Estimates, from a fitted model

# ML-estimated thermal conductivity [W/m·K]
Gd2Pd2O7, 5.3
Os2C6SeAs6, 6.8
CuV1.17Sn0.83S4, 1.38
ZnAg2GeSe4, 0.59
Cs2Zn5As4, 1.31
Ga4HgS7, 1.42
La3Sb5Pd, 7.6
Eu0.59Y2.41Te4, 1.05
Sc4Ge3, 2.66
Rb8SnS6, 0.75
EuZnS2 (No. 63), 1.85
Cd0.2Mn0.8Te, 2.02
PNi5, 20.2
BiHSeO, 1.07
Ho6CoBi2, 1.70
Sr(HO)2 (P-3m1), 8.5
MnNi2Sb0.92Pt0.08, 17.1
Y18Tl4Pt3O44, 1.79
Sr3In2P4, 2.12
Bi2Se2.58Te0.42, 0.92
Ga1.1Cu0.62Se2.38, 3.08
Ba2BeCu3Sb4, 11.5
RbAg5Te3, 0.193
Gd3FeO6, 3.56